a-Ge32.1Al6.6O36.2N25.2 by ML-r2SCAN with HSE06's shift (remark: a learned potential made the glass; this method failed a lab check) → estimated Tauc bandgap Eg 3.55 eV
amorphous hafnium zirconium aluminum oxide (Hf0.55Zr0.31Al0.14O1.93) by ML-r2SCAN with HSE06's shift (remark: a learned potential made the glass; this method failed a lab check) → estimated Tauc bandgap Eg 5.32 eV
amorphous yttrium zirconium oxide (Y0.6Zr0.4O1.7) by ML-r2SCAN with HSE06's shift (remark: a learned potential made the glass; this method failed a lab check) → estimated Tauc bandgap Eg 5.26 eV
a-Si-Te-Sb (34 at.% Te and 28 at.% Sb, balance Si) by ML-r2SCAN with HSE06's shift (remark: a learned potential made the glass; this method failed a lab check) → estimated Tauc bandgap Eg 0.63 eV
amorphous Si79Fe11B10 oxide by ML-r2SCAN with HSE06's shift (remark: a learned potential made the glass; this method failed a lab check) → estimated Tauc bandgap Eg 5.53 eV
amorphous Hf47Al36Co11Ti6 oxide by ML-r2SCAN with HSE06's shift (remark: a learned potential made the glass; this method failed a lab check) → estimated Tauc bandgap Eg 4.31 eV
amorphous Si45Ti35Ca20 oxide by ML-r2SCAN with HSE06's shift (remark: a learned potential made the glass; this method failed a lab check) → estimated Tauc bandgap Eg 4.53 eV
a-S-As (13 at.% As, balance S) by ML-r2SCAN with HSE06's shift (remark: a learned potential made the glass; this method failed a lab check) → estimated Tauc bandgap Eg 2.36 eV
amorphous As25Sn7Te24Si44 by ML-r2SCAN with HSE06's shift (remark: a learned potential made the glass; this method failed a lab check) → estimated Tauc bandgap Eg 0.83 eV
amorphous Ge48Si28Se24 by ML-r2SCAN with HSE06's shift (remark: a learned potential made the glass; this method failed a lab check) → estimated Tauc bandgap Eg 0.83 eV
a-Ge-S-As-Se (24 at.% S, 22 at.% As and 13 at.% Se, balance Ge) by ML-r2SCAN with HSE06's shift (remark: a learned potential made the glass; this method failed a lab check) → estimated Tauc bandgap Eg 0.88 eV
a-La40.4Al4O34N21.7 by ML-r2SCAN with HSE06's shift (remark: a learned potential made the glass; this method failed a lab check) → estimated Tauc bandgap Eg 2.83 eV
amorphous Ge16Te72Se12 by ML-r2SCAN with HSE06's shift (remark: a learned potential made the glass; this method failed a lab check) → estimated Tauc bandgap Eg 0.68 eV
a-Te-Ge-As (40 at.% Ge and 8 at.% As, balance Te) by ML-r2SCAN with HSE06's shift (remark: a learned potential made the glass; this method failed a lab check) → estimated Tauc bandgap Eg 0.41 eV
a-Se-Ge-Sb (37 at.% Ge and 13 at.% Sb, balance Se) by ML-r2SCAN with HSE06's shift (remark: a learned potential made the glass; this method failed a lab check) → estimated Tauc bandgap Eg 0.86 eV
amorphous Si88Lu12 oxide by ML-r2SCAN with HSE06's shift (remark: a learned potential made the glass; this method failed a lab check) → estimated Tauc bandgap Eg 6.81 eV
amorphous titanium lanthanum scandium oxide (Ti0.64La0.24Sc0.12O1.82) by ML-r2SCAN with HSE06's shift (remark: a learned potential made the glass; this method failed a lab check) → estimated Tauc bandgap Eg 4.30 eV
a-Se-Ge-Sb (12 at.% Ge and 8 at.% Sb, balance Se) by ML-r2SCAN with HSE06's shift (remark: a learned potential made the glass; this method failed a lab check) → estimated Tauc bandgap Eg 1.53 eV
a-Sb-Te-Se (25 at.% Te and 9 at.% Se, balance Sb) by ML-r2SCAN with HSE06's shift (remark: a learned potential made the glass; this method failed a lab check) → estimated Tauc bandgap Eg 0.33 eV
a-Ge-S-Se (34 at.% S and 17 at.% Se, balance Ge) by ML-r2SCAN with HSE06's shift (remark: a learned potential made the glass; this method failed a lab check) → estimated Tauc bandgap Eg 0.97 eV
amorphous potassium zirconium oxide (K0.71Zr0.29O0.935) by ML-r2SCAN with HSE06's shift (remark: a learned potential made the glass; this method failed a lab check) → estimated Tauc bandgap Eg 4.21 eV
a-P-Te-As (19 at.% Te and 11 at.% As, balance P) by ML-r2SCAN with HSE06's shift (remark: a learned potential made the glass; this method failed a lab check) → estimated Tauc bandgap Eg 0.91 eV
amorphous zirconium gallium oxide (Zr0.65Ga0.35O1.825) by ML-r2SCAN with HSE06's shift (remark: a learned potential made the glass; this method failed a lab check) → estimated Tauc bandgap Eg 5.10 eV
amorphous titanium gallium tantalum oxide (Ti0.71Ga0.17Ta0.12O1.975) by ML-r2SCAN with HSE06's shift (remark: a learned potential made the glass; this method failed a lab check) → estimated Tauc bandgap Eg 4.12 eV
amorphous aluminum silicon lanthanum oxide (Al0.74Si0.2La0.06O1.6) by ML-r2SCAN with HSE06's shift (remark: a learned potential made the glass; this method failed a lab check) → estimated Tauc bandgap Eg 6.45 eV
amorphous magnesium aluminum lead oxide (Mg0.45Al0.31Pb0.24O1.155) by ML-r2SCAN with HSE06's shift (remark: a learned potential made the glass; this method failed a lab check) → estimated Tauc bandgap Eg 3.57 eV
amorphous aluminum lanthanum zirconium oxide (Al0.62La0.25Zr0.13O1.565) by ML-r2SCAN with HSE06's shift (remark: a learned potential made the glass; this method failed a lab check) → estimated Tauc bandgap Eg 5.76 eV
a-Zr21.4Y15.5O56.7N6.3 by ML-r2SCAN with HSE06's shift (remark: a learned potential made the glass; this method failed a lab check) → estimated Tauc bandgap Eg 4.01 eV
a-Al-La-Zr-O (cation ratio Al:La:Zr = 86:8:6) by ML-r2SCAN with HSE06's shift (remark: a learned potential made the glass; this method failed a lab check) → estimated Tauc bandgap Eg 6.02 eV
a-Si35.1Al2.2O40.7N21.9 by ML-r2SCAN with HSE06's shift (remark: a learned potential made the glass; this method failed a lab check) → estimated Tauc bandgap Eg 5.46 eV
a-Te-Sb-P (30 at.% Sb and 11 at.% P, balance Te) by ML-r2SCAN with HSE06's shift (remark: a learned potential made the glass; this method failed a lab check) → estimated Tauc bandgap Eg 0.64 eV
a-Ge-Se-Sb-Hf (25 at.% Se, 24 at.% Sb and 19 at.% Hf, balance Ge) by ML-r2SCAN with HSE06's shift (remark: a learned potential made the glass; this method failed a lab check) → estimated Tauc bandgap Eg 0.91 eV